Estimates, from a fitted model

For each compound: ML-estimated atomic volume [Å³]; ML-estimated heat of formation [eV/atom]; ML-estimated polycrystalline bulk modulus [GPa]; ML-estimated melting temperature [kelvins]
CaAgH6, 9.9 -0.07 34.0 620
Fe2H13Ba6AsF2O11 (space group Cc), 12.9 -1.89 45.3 960
Cl2 Nb1 S1, 22 -1.37 26.3 870
Nb5 Si2 (space group P41212), 16.6 -0.50 191 2400
Ba2 Ge1 Te4 (space group P21/m), 37 -1.20 23.7 1300
Ag4HgSe3O, 21 -0.21 47.6 840
Sr2 Zn1, 39 -0.13 19.1 860
PCH8NSe3, 13.7 -0.20 12.0 460
FeBi1.88Sb0.12O6 (space group P42/mnm), 12.7 -1.25 150 1300
Ba5 N5 Nb1, 22 -0.98 57 1400
PrIr2B1.98Mo0.02, 14.9 -0.69 189 2200
OsK12C4O, 30 -0.15 18.7 870
As1 Mn1 Pt1, 16.6 -0.46 111 1200
Co1 H8 Li2 Mo1 N2 O4, 8.9 -1.01 34.7 730
F6 Fe1 Ni2 (space group P42/mnm), 11.4 -2.37 109 1300
BaCONCl, 18.8 -1.82 33.2 990
Au1 Ca4 Ge4, 24 -0.70 57 1400
As5 K1 O19 Sc1 Tb3, 14.2 -2.52 92 1600
O7 Sc4 Se3 Si2, 14.2 -2.99 115 1800
As2 Ba1 Fe1 O7 (space group P-1), 14.1 -1.97 60 1300
CaMn0.96Mg0.04Ge2O6, 12.3 -2.35 101 1500
K2 Nb1 O9 Si2, 14.8 -2.75 50.1 1300
Cl3 Ir1 La3, 29 -1.92 45.7 1300
MnGe0.95Ta0.05As2, 22 -0.19 58 1000